Task: estimate the ML-r²SCAN result for Hf4Zn3Co4Pd15 (R-3m).
Answer: plasma frequency 2.6 eV

Task: estimate the ML-r²SCAN result for YRhCu (Imma).
Answer: plasma frequency 3.9 eV

Task: estimate the ML-r²SCAN result for YSc2InCu4 (R-3m).
Answer: plasma frequency 3.6 eV

Task: estimate the ML-r²SCAN result for Hf2ZnB2 (Cmmm).
Answer: plasma frequency 4.2 eV

Q: What does ML-r²SCAN give for Ti3Mo2Ir (Cmmm)?
A: The plasma frequency is 5.6 eV.

Task: estimate the ML-r²SCAN result for MnCoPt2 (C2/c).
Answer: plasma frequency 4.0 eV

Q: What does ML-r²SCAN give for Zr3Ni2Si3 (Cmcm)?
A: The plasma frequency is 2.9 eV.

Q: What does ML-r²SCAN give for FePd3Ga4 (P4/mmm)?
A: The plasma frequency is 5.0 eV.

Q: What does ML-r²SCAN give for NiPt2Cu (P4/mmm)?
A: The plasma frequency is 6.5 eV.

Task: estimate the ML-r²SCAN result for Ru5Al (P-62m).
Answer: plasma frequency 4.3 eV

Task: estimate the ML-r²SCAN result for Pd5AgAl2 (I4/mmm).
Answer: plasma frequency 5.2 eV

Task: estimate the ML-r²SCAN result for HfTiZrN (R3m).
Answer: plasma frequency 3.2 eV